Machine-learning estimates, not calculations

ML-predicted HSE06 gives a beryllium dopant on a hafnium site neighboring a magnesium dopant on a zirconium site in ordered Hf0.5Zr0.5O2 [Pc] (ordered alloy) a binding energy Eb (EF = Ev + Eg/2, > 0 is attractive) of -0.36 eV.
ML-predicted HSE06 predicts that an arsenic dopant on a sulfur site neighboring a titanium dopant on a tungsten site in 2H-WS2 has a binding energy Eb (neutral defects, > 0 is attractive) of 0.34 eV.
ML-predicted HSE06 predicts that an iron dopant on a hafnium site neighboring a fluorine interstitial defect in HfSiO4 [I4_1/amd] has a binding energy Eb ((Fe_Hf-F_i)^2- from Fe_Hf^1- + F_i^1-, > 0 is attractive) of -0.2 eV.
ML-HSE06 gives a fluorine dopant on a carbon site neighboring a tellurium dopant on a carbon site in 4H-SiC [P6_3mc] a binding energy Eb ((F_C-Te_C)^3+ from F_C^1+ + Te_C^2+, > 0 is attractive) of 0.58 eV.
ML-estimated HSE06 predicts that a hafnium dopant on an aluminum site neighboring a niobium dopant on an aluminum site in w-AlN has a binding energy Eb ((Hf_Al-Nb_Al)^1- from Hf_Al^0 + Nb_Al^1-, > 0 is attractive) of 1.55 eV.
ML-estimated HSE06 gives a copper dopant on a cerium site neighboring a nitrogen dopant on an oxygen site in ceria (CeO2) [Fm-3m] a binding energy Eb ((Cu_Ce-N_O)^1+ from Cu_Ce^1- + N_O^2+, > 0 is attractive) of 3.01 eV.
ML-estimated HSE06 gives a potassium dopant on an indium site neighboring a lithium interstitial defect in bixbyite In2O3 a binding energy Eb ((K_In-Li_i)^0 from K_In^1- + Li_i^1+, > 0 is attractive) of 0.72 eV.
surrogate HSE06 gives an iron dopant on a silicon site neighboring an oxygen vacancy in α-quartz SiO2 [P3_221] a binding energy Eb ((Fe_Si-V_O)^1- from Fe_Si^1- + V_O^0, > 0 is attractive) of 0.73 eV.
ML-estimated HSE06 gives an arsenic dopant on an oxygen site neighboring interstitial gallium in β-Ga2O3 [C2/m] a binding energy Eb (neutral defects, > 0 is attractive) of 2.7 eV.
estimated HSE06 gives a hafnium dopant on an aluminum site neighboring a sodium interstitial defect in corundum (Al2O3) a binding energy Eb ((Hf_Al-Na_i)^1- from Hf_Al^2- + Na_i^1+, > 0 is attractive) of 2.05 eV.
surrogate HSE06 gives a calcium dopant on a lanthanum site neighboring a manganese dopant on a lanthanum site in rhombohedral AlLaO3 a binding energy Eb ((Ca_La-Mn_La)^1- from Ca_La^1- + Mn_La^0, > 0 is attractive) of 0.14 eV.
surrogate HSE06 predicts that a sodium dopant on a hafnium site neighboring a scandium dopant on a hafnium site in ferroelectric orthorhombic HfO2 has a binding energy Eb ((Na_Hf-Sc_Hf)^1- from Na_Hf^0 + Sc_Hf^1-, > 0 is attractive) of 0.56 eV.
ML-predicted HSE06 gives an arsenic dopant on a zinc site neighboring an antimony dopant on a zinc site in zincite (ZnO) a binding energy Eb ((As_Zn-Sb_Zn)^2+ from As_Zn^1+ + Sb_Zn^1+, > 0 is attractive) of -0.08 eV.
ML-predicted HSE06 predicts that a titanium dopant on a magnesium site neighboring a potassium interstitial defect in MgO [Fm-3m] has a binding energy Eb ((Ti_Mg-K_i)^3+ from Ti_Mg^2+ + K_i^1+, > 0 is attractive) of -0.74 eV.
estimated HSE06 gives a carbon dopant on a silicon site neighboring a chlorine dopant on a nitrogen site in Si2N2O [Cmc2_1] a binding energy Eb ((C_Si-Cl_N)^0 from C_Si^0 + Cl_N^0, > 0 is attractive) of 2.39 eV.
estimated HSE06 predicts that Li on Ga's site next to Y on Ga's site in wurtzite GaN [P63mc] has a binding energy Eb ((Li_Ga-Y_Ga)^1- from Li_Ga^1- + Y_Ga^0, > 0 is attractive) of 0.24 eV.
ML-HSE06 gives a beryllium dopant on a boron site neighboring a magnesium dopant on a boron site in c-BAs a binding energy Eb ((Be_B-Mg_B)^1- from Be_B^1- + Mg_B^1- + h⁺, > 0 is attractive) of 0.01 eV.
ML-HSE06 gives a chlorine dopant on a tellurium site neighboring a sulfur dopant on a tellurium site in cubic CdTe a binding energy Eb (neutral defects, > 0 is attractive) of 0.1 eV.
ML-predicted HSE06 predicts that a manganese dopant on a tin site neighboring a vanadium interstitial defect in rutile SnO2 has a binding energy Eb ((Mn_Sn-vanadium_i)^3+ from Mn_Sn^0 + vanadium_i^3+, > 0 is attractive) of 0.52 eV.
ML-estimated HSE06 gives Cl on Sb's site next to F on Sb's site in zinc-blende GaSb [F-43m] a binding energy Eb ((Cl_Sb-F_Sb)^2+ from Cl_Sb^2+ + F_Sb^0, > 0 is attractive) of 0.76 eV.
estimated HSE06 gives a boron dopant on a zinc site neighboring a scandium dopant on an indium site in ZnGaInO4 [P2/m] (ordered alloy) a binding energy Eb (EF = Ev + Eg/2, > 0 is attractive) of 0.07 eV.
ML-predicted HSE06 predicts that a titanium dopant on a zirconium site neighboring a sodium interstitial defect in monoclinic ZrO2 [P2_1/c] has a binding energy Eb (EF = Ev + Eg/2, > 0 is attractive) of 0.36 eV.
surrogate HSE06 gives a beryllium interstitial defect neighboring a hydrogen interstitial defect in zinc-blende GaAs a binding energy Eb ((Be_i-H_i)^1+ from Be_i^2+ + H_i^1-, > 0 is attractive) of 1.84 eV.
surrogate HSE06 gives a substitutional palladium impurity neighboring an iron interstitial defect in diamond cubic Si a binding energy Eb ((Pd_Si-Fe_i)^1- from Pd_Si^1- + Fe_i^0, > 0 is attractive) of 0.88 eV.